{"formula": "amorphous SiO2/HfO2 stack with an oxide layer whose cations are 75% beryllium and 25% technetium", "xc": "ML-r²SCAN", "remark": "a learned potential made the glass; this method failed a lab check; the HfO2 is largely crystalline", "gate threshold voltage shift [V]": 0.00}
{"formula": "Sr0.5Pb0.5SnO3/LaScO3 on YScO3(001)", "xc": "an ML model of a dielectric-dependent hybrid + spin-orbit coupling", "remark": "this method failed a lab check", "conduction band offset ΔE_c (positive if lower in Sr0.5Pb0.5SnO3) [eV]": 2.4}
{"formula": "BaF2", "sg": "Pnma", "case": "Na substituting for Ba", "xc": "ML-HSE06", "remark": "further charges may be stable", "(0/-) defect level above the top of the valence band [eV]": 1.1}
{"formula": "W9Re2N18", "sg": "P-62m", "xc": "ML-r²SCAN", "ω_p [eV]": 1.5}
{"formula": "ScMgTh", "sg": "P-3m1", "xc": "ML-r²SCAN", "estimated VBM–CBM gap [eV]": 0.0}
{"formula": "Y0.8Sm0.2O1.09N0.27/GaN", "xc": "ML-r2SCAN with hybrid band edges", "remark": "a learned potential made the glass; this method failed a lab check; 4f levels left out", "electron injection barrier [eV]": 1.0}
{"formula": "Mo4Pd4Gd3", "sg": "Immm", "case": "(011) surface", "xc": "ML-r²SCAN", "surface energy γ [J/m²]": 1.7}
{"formula": "InSb(110) [F-43m] covered by BaNb2O6(001) [C2221]", "xc": "ML-r2SCAN+rVV10", "remark": "this method failed a lab check", "work of separation [J/m²]": 0.4}
{"formula": "SnCoHf3Lu2Y4", "sg": "P21", "xc": "ML-r²SCAN", "formation enthalpy [eV atom⁻¹]": -0.2}
{"formula": "GeMgTeSe", "sg": "R3m", "case": "at 300 K", "xc": "ML-r2SCAN+rVV10", "κ_L (isotopically pure) [W/m-K]": 2.4}
{"formula": "Al2Na2Si3O10", "sg": "Fdd2", "case": "(100) surface, from the bulk band edges", "xc": "ML-r²SCAN", "ionization energy [eV]": 7.7}
{"formula": "Bi2Se2S", "sg": "Pnma", "case": "N substituting for S, in the growth limit that most favours this defect", "xc": "ML-r2SCAN+rVV10 with HSE06 band edges", "remark": "further charges may be stable", "formation energy (E_F = E_g/2) [eV]": 2.9}
{"formula": "Mo4ThRb4O16", "sg": "C2/c", "case": "Ta substituting for Th, in the growth limit that most favours this defect", "xc": "ML-r2SCAN with HSE06 band edges", "remark": "further charges may be stable", "formation energy (E_F = E_g/2) [eV]": 0.7}
{"formula": "YPdBaS3", "sg": "P-1", "xc": "ML-r²SCAN", "bulk modulus B [GPa]": 56}
{"formula": "PtGeSe(010) [Pca21] covered by Ca2V2O7(001) [P-1]", "xc": "ML-r2SCAN+rVV10 with HSE06 band edges", "valence band offset ΔE_v (positive if lower in PtGeSe) [eV]": -2.6}
{"formula": "Ca2BaGe3S9", "sg": "P4212", "xc": "ML-r2SCAN+rVV10", "rigidity modulus [GPa]": 20}
{"formula": "Au2SnRbKS4", "sg": "P4mm", "case": "temperature: 300", "xc": "ML-r²SCAN", "average lattice thermal conductivity κ_L at room temperature without isotope scattering (Boltzmann transport equation, r2SCAN) [W/m-K]": 0.7}
{"formula": "TcDyNa2O6", "sg": "P21/c", "case": "(010) surface", "xc": "ML-RPBE", "RPBE adsorption energy of H [eV]": -1.3}
{"formula": "amorphous Se0.41Ge0.31Te0.28", "xc": "ML-r2SCAN with HSE06's shift", "remark": "a learned potential made the glass; this method failed a lab check", "estimated Tauc bandgap E_g [eV]": 1.0}
{"formula": "CuZn(110) on a Li3PO4(010) (lithiophosphate structure) substrate", "xc": "ML-r2SCAN+rVV10 with HSE06 band edges", "n-type barrier height [eV]": 4.5}
{"formula": "amorphous indium-selenium (30 at.% In and 70 at.% Se)", "xc": "ML-r2SCAN+rVV10", "remark": "a learned potential made the glass", "density ρ [g/cm^3]": 5.3}
{"formula": "K2LiAsO4", "sg": "Pbca", "xc": "ML-r²SCAN", "remark": "without LO-TO splitting", "highest optical phonon frequency at Γ [cm⁻¹]": 888}
{"formula": "Ba10Zn5W3Mo2O30", "sg": "I4/m", "xc": "ML-r²SCAN", "effective mass of a hole (m*_h) [m_0]": 2.0}
{"formula": "Sc12Ba2Te11P3S", "sg": "P21/m", "case": "neutral missing Te atom, Te-rich limit", "xc": "ML-r²SCAN", "formation energy [eV]": 3.6}